According to ML-r2SCAN+rVV10, a film of bcc W(110) on RuAl(100) has a contact potential of 0.5 eV.

According to ML-r2SCAN, Al₅LaCo₆ (space group Cmmm) has a mean phonon frequency of 232 cm-1.

According to ML-r2SCAN, VU₃Zr₂Ho₆Sb₁₅ (space group Pm) (remark: 4f moments left out) has a largest spin moment within a sphere of 2.4 μB.

At the ML-r2SCAN+rVV10 level, SrSb₂F₁₂ (space group P1̄) shows a vibrational free energy (600 K) of -87 meV/atom.

According to ML-r2SCAN, InZn₄Ga₅ (space group P4/mmm) has an interband ε2 (1.5 eV) of 36.

According to ML-r2SCAN shifted to the HSE06 gap, Cu₉CrV₂N₈ (space group P1) has an onset of direct absorption at 10 per μm of 1.6 eV.

According to ML-r2SCAN, Al₂Sr₃N₄ (space group C2/c) has a distance to the next conduction band of 0.4 eV.

According to ML-r2SCAN, Sn₆YAg (space group Pmm2) has a mean interband ε2 from 800 to 2500 nm of 70.

According to ML-r2SCAN shifted to the HSE06 gap with spin–orbit coupling, Hf2Pt2InBi (space group I-42d) has an onset of direct absorption at 1 per μm of 1.1 eV.

At the ML-r2SCAN level, Ga₂RuFeY (space group I4̄m2) shows an interband ε2 (0.5 eV) of 52.

According to ML-r2SCAN+rVV10, Li3Ac2SiTe6 (space group C2/m) has a hole density of states mass of 2.6 m_e.

According to ML-r2SCAN, Ba₄Si₃GeO₁₂ (space group P1) has a gap slope with pressure of 64 meV/GPa.